Estimates, from a fitted model

Columns: ML-estimated bandgap [electron volts]; ML-estimated mean atomic volume [Å³ per atom]
PbBi3LiS6 | 0.79 24
WTl3Gd3S8 | 1.52 25
EuAg0.75Li0.25PSe4 | 2.00 26
HfS1.3Se0.7 | 1.64 23
Ag2Tl2GeS4 | 2.09 24
Na3SeO4F | 5.25 13.7
Cr3Cs3O12Pr | 2.43 19.1
Na2Se0.1S0.9O4 | 6.33 12.8
La1.8Sm0.2NiO4 | 3.73 13.4
Cd0.95Hg0.05Se | 1.51 28
Sr2AuInO5 | 2.51 14.3
CuGa0.66Sc0.34O2 | 2.71 11.8
Nd0.95Ce0.05TaO4 | 4.76 13.2
Hg7.5As4I4.2Br1.8 | 1.62 30
CdAg2Se2 | 0.98 22
Cu0.4888Tl0.7332Ga5.187Se7.591 | 1.84 25
Zn3Ca3S2O12 | 5.56 13.0
Nb4Cu2O11 | 1.90 11.9
Nb2NaAsS10 | 1.75 23
BiCsTe2 | 0.54 40
Pb2SnBa2O8 | 2.11 15.7
cubic CsLi0.3W1.7O6 [Fd-3m] | 3.59 15.6
Ti0.9Si0.1O2 | 3.29 11.1
Ga1.9B0.1O3 [R-3c] | 4.94 10.2